{"formula": "CaTl2O4", "sg": "Cccm", "xc": "ML-r2SCAN and r2SCAN+rVV10", "high-frequency dielectric constant ε_∞": 5.67}
{"formula": "SiSeSO6", "sg": "P2_1/c", "xc": "ML-HSE06 hybrid DFT", "high-frequency dielectric constant ε_∞": 2.75}
{"formula": "TeIn2VSe4", "sg": "P4/nnc", "xc": "ML-r2SCAN meta-GGA", "electronic dielectric permittivity ε_el (r2SCAN meta-GGA)": 7.70}
{"formula": "SrBa3Si4O12", "sg": "C2/m", "xc": "ML-HSE06 hybrid DFT", "high-frequency dielectric constant ε_∞": 2.70}
{"formula": "Sn3O4F4", "sg": "P2_1/c", "xc": "ML-HSE06 hybrid DFT", "high-frequency dielectric constant ε_∞": 2.97}
{"formula": "FrDyMo2S8", "sg": "P2/c", "xc": "ML-r2SCAN meta-GGA", "high-frequency dielectric constant ε_∞": 5.83}
{"formula": "Zr5Ti7O24", "sg": "P2", "xc": "ML-r2SCAN meta-GGA", "high-frequency dielectric constant ε_∞": 5.68}
{"formula": "Rh3GaOSe5", "sg": "Pnma", "xc": "ML-r2SCAN meta-GGA", "electronic dielectric permittivity ε_el (r2SCAN meta-GGA)": 15.2}
{"formula": "C28H36S2", "sg": "P-1", "xc": "ML-r2SCAN meta-GGA", "high-frequency dielectric constant ε_∞": 2.93}
{"formula": "Sc2FeSbO6", "sg": "P21/c", "xc": "ML-HSE06 hybrid DFT", "high-frequency dielectric constant ε_∞": 4.96}
{"formula": "YNbO4", "sg": "P-1", "xc": "ML-r2SCAN meta-GGA", "electronic dielectric permittivity ε_el (r2SCAN meta-GGA)": 4.49}
{"formula": "Sr4PoO6", "sg": "R-3c", "xc": "ML-HSE06 hybrid DFT", "high-frequency dielectric constant ε_∞": 4.00}